Learned estimates of DFT results for possibly hypothetical materials (not calculations):

Calculations on the radium iron hydride Ra2FeH6 (I4_1/acd, no. 142) with ML-r2SCAN meta-GGA yield a hole mass of 19.4 m_e.
With ML-r2SCAN+rVV10 with HSE06 band edges, we obtain for a rhombohedral Zr3O(0001) contact to orthorhombic ScAlN2(010) [wurtzite (10-10)] (remark: this method failed a lab check) an electron barrier of 1.65 eV.
Calculations on the junction between In0.6875Al0.1875Ga0.125P and MgS, coherently strained to (001)-oriented GaP with ML-HSE06 with spin–orbit coupling (remark: this method failed a lab check) yield an electron barrier from the first layer into the second of 0.36 eV.
With ML-r2SCAN with HSE06 band edges, we obtain for the point defect Sb_Si in GeSi2O6 (C2/c, no. 15) (at the chemical potential limit most favorable to the defect) (remark: further charges may be stable) a formation energy with Fermi level in mid gap of 1.70 eV.
Calculations on amorphous Nb0.6Ga0.4O2.1 on InGaAs2 with ML-r2SCAN with hybrid band edges, after melting in r2SCAN (remark: this method failed a lab check) yield an electron barrier of 1.77 eV.
With ML-r2SCAN meta-GGA, we obtain for Li2MgPtSe3S (Pc, no. 7) an electronic permittivity by r2SCAN of 7.55.
With an ML model of a dielectric-dependent hybrid with spin–orbit coupling, we obtain for the junction between β-(In0.25Ga0.75)2O3 and β-(Al0.75Ga0.25)2O3, coherently strained to (−201)-oriented β-AlGaO3 (remark: this method failed a lab check) a hole barrier from the first layer into the second of 0.79 eV.
With ML-HSE06 hybrid DFT, we obtain for Au-site Sm in Au4C3 (R-3m) (remark: further charges may be stable; 4f levels left out) a transition level above valence band (+1/0) of 0.98 eV.
With ML-r2SCAN meta-GGA, we obtain for La3MnGa19Ag2Au3 (P1, no. 1) a formation energy of -0.33 eV per atom.
With ML-r2SCAN+rVV10, we obtain for Sr(111) on NaF(110) (rock salt structure) (remark: this method failed a lab check) a work of separation of 0.62 J/m².
Calculations on Ni on Ca's site in Ca2Ge (Pnma) with ML-HSE06 hybrid DFT (remark: further charges may be stable) yield a transition level above valence band (0/-1) of 0.20 eV.
With ML-r2SCAN+D3, we obtain for amorphous Ge7Sb8Te75Se10 (remark: a learned potential made the glass) a formation energy of 0.06 eV/atom.
With ML-r2SCAN+rVV10, we obtain for the (01-12) surface of Pb3InGa4Te8 (R3m) a surface energy of 0.38 J/m².
Calculations on the (112) surface of ZnCN2 (P4_122, no. 91) (from the bulk band edges) with ML-r2SCAN meta-GGA yield an ionization energy of 6.15 eV.
Calculations on C17H15BCl2Mg2 (P-1, no. 2) with ML-r2SCAN+rVV10 yield an electron effective mass of 4.5 electron masses.
Calculations on a Nb contact on diamond(001) with ML-r2SCAN with HSE06 band edges (remark: this method failed a lab check) yield an electron barrier of 3.95 eV.
Calculations on Cu3Ta2Pb2B8 (R-3m) with ML-r2SCAN meta-GGA yield a shear modulus of 55 GPa.
With ML-r2SCAN meta-GGA, we obtain for the (102) surface of intermetallic Rh7IrAl8 (P4/mmm, no. 123) a work function of 4.79 eV.
With ML-HSE06 hybrid DFT, we obtain for the point defect Ti_W in W3Te2Se4 (P-6m2, no. 187) (remark: further charges may be stable) a transition level above valence band (0/-1) of 0.30 eV.
Calculations on a-ZrO2 with a crystalline W3Zr metal gate with ML-r2SCAN meta-GGA (remark: a learned potential made the glass; this method failed a lab check) yield an effective work function of 3.76 eV.
Calculations on the (112) surface of Zr2ZnAs (P4/nmm) with ML-r2SCAN meta-GGA yield a work function of 3.86 eV.
Calculations on Sc migration by the interstitial mechanism in ScSb (F-43m) (charge: 3, path: the easiest) with ML-r2SCAN on a learned potential's paths yield a migration barrier of 0.78 eV.
With ML-r2SCAN+rVV10, we obtain for Fd-3m YPt2(110) on Pa-3 MgTe2(100), fit 2 (remark: this method failed a lab check) a work of separation of 2.00 J/m².
Calculations on a-HfSiO4 with a crystalline NbW metal gate with ML-r2SCAN meta-GGA (remark: a learned potential made the glass) yield a unrelaxed work of separation of 2.12 J/m².
With ML-HSE06 with spin–orbit coupling, we obtain for the junction between AlSb and Hg0.125Zn0.125Mg0.75Te, coherently strained to (001)-oriented In0.625Al0.375Sb (remark: this method failed a lab check) a hole barrier from the first layer into the second of 0.92 eV.
With ML-r2SCAN+rVV10, we obtain for amorphous Ga47Se21Hf32 (remark: a learned potential made the glass) a Young's modulus of 88 GPa.
With ML-r2SCAN with HSE06 band edges, we obtain for the point defect N_S in CuBSeS (Cc, no. 9) (at the chemical potential limit most favorable to the defect) (remark: further charges may be stable) a formation energy with Fermi level in mid gap of 2.09 eV.
Calculations on Li2BaSrSb2 (P-3m1) with ML-HSEsol (remark: without LO-TO splitting) yield a highest zone-center phonon of 344 cm⁻¹.
Calculations on ordered Rb0.5Na0.5Te (P-62m, no. 189) with ML-r2SCAN+D3 yield a predicted band gap of 0.55 eV.
With ML-DD-RSH-CAM, we obtain for the point defect Ge_S in Mg2GeS4 (C2/c, no. 15) (remark: further charges may be stable) a transition level above valence band (+1/0) of 2.30 eV.
With ML-r2SCAN meta-GGA, we obtain for a-FeNb (atomic ratio Fe:Nb = 86:14) (remark: a learned potential made the glass) a density of 7.89 g/cm³.
Calculations on Ba3PO2N2H (Pnma, no. 62) with ML-r2SCAN meta-GGA yield a bulk modulus of 70 GPa.